Approximate values from a learned model for known or invented materials (not simulated directly)

ordered Ta1.5Nb1.5Ti2ZnMo (space group P-3m1) by ML-r2SCAN+rVV10 => bulk modulus B_0 167 GPa
C10H17N3PbS2 (space group P-1) by ML-r2SCAN+rVV10 => bulk modulus B_0 13.1 GPa
ScSr2 (space group Fd-3m) by ML-r²SCAN => bulk modulus B_0 18.0 GPa
Y2PdZn4Al3 (space group P-4m2) by ML-r²SCAN => bulk modulus B_0 91 GPa
Ta7CuBi2O9 (space group P4/mmm) by ML-r²SCAN => bulk modulus B_0 179 GPa
Fe8Ga (space group I4/mmm) by ML-r²SCAN => bulk modulus B_0 167 GPa
Ca3LaSe4 (space group Cmmm) by ML-r2SCAN+rVV10 => bulk modulus B_0 59 GPa
RbPbO3 (space group R-3) by ML-r²SCAN => bulk modulus B_0 53 GPa
Ti3Zn8Pt8Au (space group P4_2/mcm) by ML-GGA-PBEsol => bulk modulus B_0 191 GPa
Ti3GaN (space group P4/mbm) by ML-r²SCAN => bulk modulus B_0 169 GPa
CeMg3V4S6O3 (space group P21) by ML-r2SCAN+U => bulk modulus B_0 95 GPa
YScAl2O6 (space group P-3m1) by ML-r²SCAN => bulk modulus B_0 198 GPa